YSiAsO6 (No. 149), (0001)-oriented surface
functional: ML-r2SCAN meta-GGA
tensile surface stress averaged over directions: -2.1 N/m

potassium praseodymium sulfide KPrS2 (No. 166), (10-11)-oriented surface
functional: ML-r²SCAN+rVV10
tensile surface stress averaged over directions: 0.2 N/m

NbVO4 (I41md), (112) surface
functional: ML-r²SCAN+U
tensile surface stress averaged over directions: 0.6 N/m

Ni-Ga compound NiGa3 (No. 62), (100)-oriented surface
functional: ML-r2SCAN meta-GGA
tensile surface stress averaged over directions: 1.1 N/m

Ta-Mg-Ni compound TaMg2Ni9 (No. 166), (10-11)-oriented surface
functional: ML-r2SCAN meta-GGA
tensile surface stress averaged over directions: 1.6 N/m

CdGeN2 (No. 122), (110)-oriented surface
functional: ML-r2SCAN meta-GGA
tensile surface stress averaged over directions: 0.3 N/m

KBS2 (No. 122), (110)-oriented surface
functional: ML-r2SCAN meta-GGA
tensile surface stress averaged over directions: 0.5 N/m

magnesium hafnium nitride MgHf3N4 (No. 221), (110)-oriented surface
functional: ML-r2SCAN meta-GGA
tensile surface stress averaged over directions: 2.0 N/m